# Surrogate-model predictions for materials that may not exist (not simulated directly)

ML-r2SCAN+rVV10 predicts that Si₀.₂₈Te₀.₂₇La₀.₂₅Ti₀.₂O₁.₈₇₅ glass (remark: a learned potential made the glass) has a density of 4.66 g/cm³. ML-r2SCAN+rVV10 gives As₂₄Se₅₆Sn₂₀ glass (remark: a learned potential made the glass) a density of 4.92 g/cm³. ML-r2SCAN+rVV10 gives Ge₀.₆₄Al₀.₂₁B₀.₁₅O₁.₈₂ glass (remark: a learned potential made the glass) a density of 3.40 g/cm³. ML-r2SCAN+rVV10 predicts that amorphous Si10Nb76S14 (remark: a learned potential made the glass) has a density of 7.48 g/cm³. ML-r2SCAN+rVV10 gives amorphous Si68Sr32 oxide (remark: a learned potential made the glass) a density of 3.12 g/cm³. ML-r2SCAN+rVV10 predicts that La₂₆S₂₂Se₃₉Te₁₃ glass (remark: a learned potential made the glass) has a density of 5.32 g/cm³. ML-r2SCAN+rVV10 gives amorphous Ge22Sb19Te59 (remark: a learned potential made the glass) a density of 5.68 g/cm³. ML-r2SCAN+rVV10 gives Zr₀.₅₇Al₀.₂₅Ga₀.₁₈OxNy glass (N/(N+O) = 0.08) (remark: a learned potential made the glass) a density of 4.97 g/cm³.